These calculated values have been blurred a little, so none is exact.

In the case of the PdBi₂/monolayer SnS₂ contact, the energy per unit area to separate the interface into unrelaxed slabs from approximate r²SCAN+rVV10 is about 0.4 J m-2.
The table lists the approximate HSE06 hybrid DFT metastable (5+/4+) CTL above the VBM for S on O's site next to interstitial Ga in β-Ga2O3 (C2/m) (remark: S_O–Ga_i(+5) may not be converged) as 0.91 eV.
For interstitial O next to interstitial O in InGaZnO4 (P2/m, an ordered alloy), the approximate PBE0 metastable (2+/1+) CTL above the VBM is about 1.30 eV.
This section concerns the V_Y–Hf_Y pair in cubic yttrium oxide (Ia-3) (remark: the host may rearrange around Hf_Y–v_Y(+1)), whose metastable (1+/0) CTL below the CBM in approximate HSE06 hybrid DFT is 3.96 eV.
